# Properties predicted by machine learning for known or invented materials

When BaY₂Se₄ [Pnma] is calculated with ML-HSE06, the estimated energy gap is 2.20 eV.
We ran ML-HSE06 on BaSr7Ti8O24 [Pm-3m] and found that its estimated energy gap is 3.38 eV.